Values estimated by a neural network

crystal	space group	theory	remark	result
CoSi(001) covered by Al₃Sc(111)	-	ML-r2SCAN+rVV10	this method failed a lab check	work of separation 2.9 J/m²
sinoite (disilicon dinitride oxide)	-	ML-DFT (r2SCAN)	-	mean linear thermal expansion at 300 K 2 ppm/K
Lu2H3As3O9	Cm	ML-DFT (r2SCAN)	-	hole mass 5 m_e
ZrS₃ monolayer supported on TiN(100)	-	ML-r2SCAN+rVV10	-	unrelaxed work of separation 1.3 J/m²